{"formula": "Be2Fe/4H-SiC(0001) Schottky junction", "xc": "ML-r2SCAN with HSE06 band edges", "remark": "this method failed a lab check", "Schottky barrier height for electrons [eV]": 1.19}
{"formula": "Ba on GaN(000-1)", "xc": "ML-r2SCAN with HSE06 band edges", "remark": "this method failed a lab check", "Schottky barrier height for electrons [eV]": 1.79}
{"formula": "YPt2 on AlN(10-10)", "xc": "ML-r2SCAN with HSE06 band edges", "remark": "this method failed a lab check", "Schottky barrier height for electrons [eV]": 3.10}
{"formula": "ScNiSi/Ge(111) Schottky junction", "xc": "ML-r2SCAN with HSE06 band edges", "remark": "this method failed a lab check", "Schottky barrier height for electrons [eV]": 0.40}
{"formula": "NbPd3/ZnO(10-10) Schottky junction", "xc": "ML-r2SCAN with HSE06 band edges", "remark": "this method failed a lab check", "Schottky barrier height for electrons [eV]": -0.11}
{"formula": "VIr/GaP(001) Schottky junction", "xc": "ML-r2SCAN with HSE06 band edges", "remark": "this method failed a lab check", "Schottky barrier height for electrons [eV]": 1.09}
{"formula": "NbIr3 on InAlAs2(001)", "xc": "ML-r2SCAN with HSE06 band edges", "remark": "this method failed a lab check", "Schottky barrier height for electrons [eV]": 0.63}
{"formula": "V3Ge/AlN(10-10) Schottky junction", "xc": "ML-r2SCAN with HSE06 band edges", "remark": "this method failed a lab check", "Schottky barrier height for electrons [eV]": 2.46}
{"formula": "NiSb/Ge(110) Schottky junction", "xc": "ML-r2SCAN with HSE06 band edges", "remark": "this method failed a lab check", "Schottky barrier height for electrons [eV]": 0.60}
{"formula": "RhSb/BP(001) Schottky junction", "xc": "ML-r2SCAN with HSE06 band edges", "remark": "this method failed a lab check", "Schottky barrier height for electrons [eV]": 1.35}
{"formula": "Mo2N/Si(110) Schottky junction", "xc": "ML-r2SCAN with HSE06 band edges", "remark": "this method failed a lab check", "Schottky barrier height for electrons [eV]": 0.52}
{"formula": "TiNiGa on GaSb(110)", "xc": "ML-r2SCAN with HSE06 band edges", "remark": "this method failed a lab check", "Schottky barrier height for electrons [eV]": 0.24}
{"formula": "Sc5Si3 on β-Ga2O3(100)", "xc": "ML-r2SCAN with HSE06 band edges", "remark": "this method failed a lab check", "Schottky barrier height for electrons [eV]": 0.03}
{"formula": "NbCrN on AlGaN2(10-10)", "xc": "ML-r2SCAN with HSE06 band edges", "remark": "this method failed a lab check", "Schottky barrier height for electrons [eV]": 1.73}
{"formula": "VSn2 on β-Ga2O3(-201)", "xc": "ML-r2SCAN with HSE06 band edges", "remark": "this method failed a lab check", "Schottky barrier height for electrons [eV]": 0.26}
{"formula": "TiRh3/AlGaSb2(110) Schottky junction", "xc": "ML-r2SCAN with HSE06 band edges", "remark": "this method failed a lab check", "Schottky barrier height for electrons [eV]": 0.53}
{"formula": "YTe on c-BN(001)", "xc": "ML-r2SCAN with HSE06 band edges", "remark": "this method failed a lab check", "Schottky barrier height for electrons [eV]": 3.13}
{"formula": "NbGa3 on GaN(0001)", "xc": "ML-r2SCAN with HSE06 band edges", "remark": "this method failed a lab check", "Schottky barrier height for electrons [eV]": 1.38}
{"formula": "SrGe/F-terminated diamond(111) Schottky junction", "xc": "ML-r2SCAN with HSE06 band edges", "remark": "this method failed a lab check", "Schottky barrier height for electrons [eV]": 0.44}
{"formula": "TaIr/β-Ga2O3(-201) Schottky junction", "xc": "ML-r2SCAN with HSE06 band edges", "remark": "this method failed a lab check", "Schottky barrier height for electrons [eV]": -0.04}
{"formula": "Ti2In5 on GaN(0001)", "xc": "ML-r2SCAN with HSE06 band edges", "remark": "this method failed a lab check", "Schottky barrier height for electrons [eV]": 0.67}
{"formula": "Nb3Ir on SiGe(001)", "xc": "ML-r2SCAN with HSE06 band edges", "remark": "this method failed a lab check", "Schottky barrier height for electrons [eV]": 0.57}
{"formula": "ScGe/6H-SiC(0001) Schottky junction", "xc": "ML-r2SCAN with HSE06 band edges", "remark": "this method failed a lab check", "Schottky barrier height for electrons [eV]": 0.96}
{"formula": "ScRh on F-terminated diamond(111)", "xc": "ML-r2SCAN with HSE06 band edges", "remark": "this method failed a lab check", "Schottky barrier height for electrons [eV]": 0.73}